# A fitted model's guesses for possibly hypothetical materials

When Al1 Gd1 Hf1 Tc2 V3 (space group P-6) is calculated with ML-r²SCAN+rVV10, the bulk modulus B is 142 GPa.